Estimated by a model fitted to DFT

When the Mn2Au (103)/KH (100) interface is calculated with surrogate r²SCAN+rVV10 (remark: this method failed a lab check: work of separation), the work of separation W_sep is 0.73 J/m^2.

When I4/mmm Ca4As2O(101) on P63mc BeO(10-10) is calculated with surrogate r²SCAN+rVV10, the work of separation W_sep is 1.26 J/m^2.

We ran surrogate r²SCAN+rVV10 on the tetragonal YSi2 (101)/MnPt (110) interface and found that its work of separation W_sep is 3.08 J/m^2.

When the MgGeAs2 (110)/hexagonal Si3N4 (11-20) interface is calculated with surrogate r²SCAN+rVV10, the work of separation W_sep is 1.82 J/m^2.

When the ScB2 (11-20)/NbAs (001) interface is calculated with surrogate r²SCAN+rVV10, the work of separation W_sep is 4.62 J/m^2.

When the TiSb2 (110)/Nb5B6 (010) interface is calculated with surrogate r²SCAN+rVV10, the work of separation W_sep is 2.9 J/m^2.

When Cmc21 Sr2Nb2O7(010) on P4mm BaTiO3(210) is calculated with surrogate r²SCAN+rVV10, the work of separation W_sep is 1.1 J/m^2.

We ran surrogate r²SCAN+rVV10 on the Y2C3 (100)/MnAl (001) interface and found that its work of separation W_sep is 2.63 J/m^2.

We ran surrogate r²SCAN+rVV10 on the Au (100)/B13C2 (0001) interface and found that its work of separation W_sep is 2.76 J/m^2.

When the PtSe2 (0001)/Fe2B (211) interface is calculated with surrogate r²SCAN+rVV10, the work of separation W_sep is 1.38 J/m^2.

When La(001) on N-ended TaN(10−12) (tungsten carbide structure) is calculated with surrogate r²SCAN+rVV10 (remark: this method has passed no lab check, and failed one on pairs that react), the work of separation W_sep is 3.27 J/m^2.

When the LaCd (110)/FeSe2 (101) interface is calculated with surrogate r²SCAN+rVV10 (remark: this method failed a lab check: work of separation), the work of separation W_sep is 2.04 J/m^2.

When the ZrGe (110)/MgO2H2 (0001) interface is calculated with surrogate r²SCAN+rVV10 (remark: this method failed a lab check: work of separation), the work of separation W_sep is 0.79 J/m^2.

We ran surrogate r²SCAN+rVV10 on Pnnm FeAs2(001) on P-3m1 MgI2(01-11) and found that its work of separation W_sep is 0.6 J/m^2.

We ran surrogate r²SCAN+rVV10 on Pnma HfSi(210) on Pm-3m YZn(100) and found that its work of separation W_sep is 2.51 J/m^2.

We ran surrogate r²SCAN+rVV10 on the TaC (100)/MnAl (001) interface and found that its work of separation W_sep is 3.09 J/m^2.

When the LaLuO3 (100)/LaScO3 (100) interface is calculated with surrogate r²SCAN+rVV10, the work of separation W_sep is 2.84 J/m^2.

When the Cr (110)/Lu2Ti2O7 (110) interface is calculated with surrogate r²SCAN+rVV10 (remark: this method failed a lab check: work of separation), the work of separation W_sep is 1.54 J/m^2.

We ran surrogate r²SCAN+rVV10 on the HfSi2 (111)/Na (110) interface (remark: this method has passed no lab check, and failed one on pairs that react) and found that its work of separation W_sep is 1.24 J/m^2.

When the CuS2 (110)/FeAl6 (001) interface is calculated with surrogate r²SCAN+rVV10, the work of separation W_sep is 2.95 J/m^2.

When the Ta3N5 (001)/TlF (100) interface is calculated with surrogate r²SCAN+rVV10, the work of separation W_sep is 0.64 J/m^2.

When the ZnSb2O6 (100)/RbCaF3 (100) interface is calculated with surrogate r²SCAN+rVV10, the work of separation W_sep is 0.84 J/m^2.

When the ZrSiSe (001)/MnPt (001) interface is calculated with surrogate r²SCAN+rVV10, the work of separation W_sep is 1.56 J/m^2.

We ran surrogate r²SCAN+rVV10 on Zr(0001) on Ti-ended Ti3SiC2(0001) (312 MAX structure) (remark: this method has passed no lab check, and failed one on pairs that react) and found that its work of separation W_sep is 3.93 J/m^2.